A fitted model's guesses for possibly hypothetical materials (not first-principles results).

Crystal  Symmetry  Case  Theory  Migration barrier [eV]
Zr4Sc4MnFe3Ge18B6  Pm  B migration by the vacancy mechanism, path: the easiest  ML-r2SCAN on a learned potential's paths  1.9
Ba2MnO4  I41/acd  Ba migration by the interstitial mechanism, charge: 2, path: the easiest  ML-HSE06 on a learned potential's paths  0.7
ordered In₀.₁₂₅Al₀.₈₇₅P  Cm  phosphorus vacancy hopping, ion charge: -3, path: the easiest  ML-r2SCAN on a learned potential's paths  1.9
KYZnCl6  P-31c  K migration by the vacancy mechanism, charge: 1, path: the easiest  ML-HSE06 on a learned potential's paths  0.7
ordered ZnS₀.₂₅Se₀.₇₅  P-43m  zinc vacancy hopping, ion charge: 2, path: the easiest  ML-r2SCAN+rVV10 on a learned potential's paths  1.1
ScInO₃  Pnma  oxygen vacancy hopping, ion charge: -2, path: the easiest  ML-r2SCAN on a learned potential's paths  0.6
Ti₄SrO₉  Pmmn  diffusion of interstitial strontium, ion charge: 2, path: the easiest  ML-r2SCAN on a learned potential's paths  3.0
PdP2  C2/c  P migration by the vacancy mechanism, path: the easiest  ML-r2SCAN on a learned potential's paths  1.0
Sn₂Ti  Cmcm  tin vacancy hopping, path: the easiest  ML-r2SCAN on a learned potential's paths  0.4
GaInZn₄Se₇  P6₃/mmc  zinc vacancy hopping, ion charge: 2, path: the easiest  ML-HSE06 on a learned potential's paths  1.0
SnTi₂As  P6₃/mmc  diffusion of interstitial arsenic, path: the easiest  ML-r2SCAN on a learned potential's paths  0.7
SnZrO₄  Pbcn  oxygen vacancy hopping, ion charge: -2, path: the easiest  ML-HSE06 on a learned potential's paths  1.0
PbS  Fm-3m  lead vacancy hopping, ion charge: 2, path: the easiest  ML-r2SCAN+rVV10 on a learned potential's paths  1.7
SrS  Fm-3m  diffusion of interstitial strontium, ion charge: 2, path: the easiest  ML-r2SCAN+rVV10 on a learned potential's paths  1.0
YBiCo2Se5  C2  Y migration by the vacancy mechanism, charge: 3, path: the easiest  ML-r2SCAN+rVV10 on a learned potential's paths  1.6
ZnMg₂TeSe₂  Cmc2₁  diffusion of interstitial selenium, path: the easiest  ML-HSE06 on a learned potential's paths  0.5